| formula | space group | theory | shear sound velocity [km s⁻¹] |
|---|---|---|---|
| Ca2CrZrO6 | P21/c | ML-r2SCAN+U | 4.63 |
| TaSi5 | R-3c | ML-DFT-r2SCAN | 3.89 |
| Sm4Ti3O12 | P-1 | ML-DFT-r2SCAN | 3.31 |
| cubic Laves phase NpNi2 | - | ML-DFT-r2SCAN | 2.08 |
| BaAuZn2Al | Pmm2 | ML-DFT-r2SCAN | 1.62 |
| Hf3NbSe8 | R-3m | ML-r2SCAN+rVV10 | 1.65 |
| BaCaAs2P2F16 | Cc | ML-DFT-r2SCAN | 1.53 |
| Zn9Mo6Pd10Ru5 | P4/mbm | ML-DFT-r2SCAN | 2.61 |
| Li2Sm2Ge3 | Cmcm | ML-DFT-r2SCAN | 2.89 |
| Sr(VO)2(PO4)2 | Fdd2 | ML-r2SCAN+U | 4.19 |
| olivine-type Mg2SnSe4 | - | ML-DFT-r2SCAN | 2.25 |
| Nb3Fe2Re4C6 | P-3m1 | ML-DFT-r2SCAN | 3.80 |